According to ML-HSE06, TiPbGeO₆ (No. 14) has an ε∞ of 5.22.

At the ML-r2SCAN+U and r2SCAN+U+rVV10 level, NiO₂ (nickel dioxide) (No. 186) shows an ε∞ of 9.8.

According to ML-r2SCAN, Te₂SO₇ (No. 11) has an ion-clamped dielectric constant (r²SCAN) of 3.82.

According to ML-r2SCAN, ordered Rb₂Cd₀.₁₂₅Hg₀.₈₇₅Se₂ (No. 55) has an ion-clamped dielectric constant (r²SCAN) of 4.15.

At the ML-HSE06 level, Lu₂SrS₄ (No. 63) shows an ε∞ of 5.35.

At the ML-HSE06, on the structure from r2SCAN+U level, Ga₃NpO₈ (No. 8) shows an ε∞ of 4.22.

According to ML-HSE06, Ba2AlNbO6 (I4/m) has an ε∞ of 4.33.

According to ML-HSE06, H₂GeF₈ (No. 12) has an ε∞ of 1.86.